Rough figures, taken from calculations and perturbed at random

crystal & symmetry & case & method & remark & result \\
\hline
4H-SiC & P63mc & S on C's site next to Sc on Si's site & approximate HSE06 hybrid DFT & - & binding energy Eb (isolated defects minus complex) for neutral defects 3.13 eV \\
HfZrO₄ & Pc & interstitial O neighboring F substituting for O, ordered alloy phase & approximate HSE06 hybrid DFT & the host may rearrange around F_O–O_i(+2) & binding energy Eb (isolated defects minus complex) for F_O⁺ + Oᵢ⁺ -> (F_O–Oᵢ)²⁺ -0.71 eV \\
monoclinic HfO₂ & P2₁/c & O vacancy neighboring Ba substituting for Hf & approximate HSE06 hybrid DFT & the host may rearrange around Ba_Hf(0) & binding energy Eb (isolated defects minus complex) for neutral defects 7.44 eV \\
monoclinic ZrO₂ & P2₁/c & Y substituting for Zr neighboring Mg substituting for Zr & approximate HSE06 hybrid DFT & the host may rearrange around Mg_Zr–Y_Zr(+2); the host may rearrange around Mg_Zr(+2); the host may rearrange around Y_Zr(+1) & binding energy Eb (isolated defects minus complex) for Fermi level at the host's own trapped hole's level 0.53 eV \\